Estimates, from a fitted model

For each compound: ML-estimated enthalpy of formation from the elements [eV/at.]; ML-estimated modulus of compression [GPa]; ML-estimated highest optical mode frequency [cm⁻¹]; ML-estimated volume per atom [Å³]
LaB$_{11}$ -0.34 210 1100 8.6
Li$_{2}$EuPdF$_{9}$ -2.8 50 620 12.1
NaZnN -0.23 80 460 12.9
strontium hexafluorogermanate -3.3 30 640 13.2
Fe4Si -0.18 160 340 11.4
zinc chromate -1.7 77 950 12.5
FePbF$_{6}$ -2.4 15 570 14.7
Eu$_{5}$Pt$_{3}$ -0.9 49 130 28
Ca$_{3}$Te$_{3}$MoO$_{15}$ -2.1 90 860 13.3
Rb$_{3}$ScBr$_{6}$ [Fm$\bar{3}$m, No. 225] -2.0 14 230 37
Co7Pd -0.02 180 280 11.6
Ag3As 0.03 90 160 17.7
Zr$_{7}$P$_{4}$O$_{8}$ -2.9 160 580 14.3
B$_{2}$Ir -0.17 310 840 9.1
Fe$_{3}$N$_{2}$ -0.16 190 660 9.6
V$_{2}$Cd 0.08 130 310 15.8